Learned estimates of DFT results for possibly hypothetical materials (not calculations).

the ZnO(000-1)/Zr interface was studied in ML-r2SCAN with HSE06 band edges (remark: this method failed a lab check), where its n-SBH equals -0.12 eV.
Within ML-r2SCAN+rVV10, P42/nmc HfO2(101) on a Cmce Ba2PdF6(111) substrate, coincidence cell 2 (remark: this method failed a lab check) is found to have an interfacial work of separation of 1.04 J m-2.
PtGa2SiSe6 (P-1) was studied in ML-HSE06+D3, where its ΔH_f equals -0.54 eV per atom.
Within ML-HSE06 hybrid DFT, CrSbO3 (Pnma) is found to have a predicted band gap of 2.67 eV.
TbFe4Ga8 (P-31m) was studied in ML-r2SCAN meta-GGA, where its compression modulus equals 106 GPa.
Within ML-HSE06 hybrid DFT, a F(O) center in SrZn2(AsO4)2 (P21/c) (remark: further charges may be stable) is found to have a donor level (+/0) above E_v of 3.25 eV.
A (60-1) slab of TiPd4Al (C2/m) was studied in ML-r2SCAN meta-GGA, where its vacuum work function equals 4.60 eV.
The Ag–Li antisite pair in Li2AgSb (F-43m) (charge: 0) was studied in ML-r2SCAN meta-GGA, where its antisite pair formation energy (nearby sites) equals 0.57 eV.
Within ML-DFT-LDA, La3Bi2S (P-3m1) is found to have a ΔH_f of -1.47 eV per atom.
an amorphous SiO2/HfO2 stack with an oxide layer whose cations are 75% yttrium and 25% scandium was studied in ML-r2SCAN meta-GGA (remark: a learned potential made the glass; this method failed a lab check; the HfO2 is largely crystalline), where its threshold voltage shift equals -0.332 V.
Within ML-r2SCAN+rVV10, Pd3Sn2Sb (Cmcm) is found to have a compression modulus of 121 GPa.
Within ML-GGA-PBEsol, Ca6Cu16Si7 (Fm-3m) is found to have a shear modulus μ of 55 GPa.
Within ML-r2SCAN+rVV10, the monolayer MoSe2/PtTe2 interface is found to have a W_ad (unrelaxed) of 0.28 J m-2.
Within ML-GGA-PBEsol, a (11-26) slab of Y3Rh4Pt (R-3m) is found to have a specific surface energy of 1.72 J m-2.
Within ML-r2SCAN meta-GGA, YLaMg (P4/nmm) is found to have a compression modulus of 34.7 GPa.
PbTi on amorphous ZrO2 was studied in ML-r2SCAN meta-GGA (remark: a learned potential made the glass), where its W_sep (unrelaxed) equals 1.44 J m-2.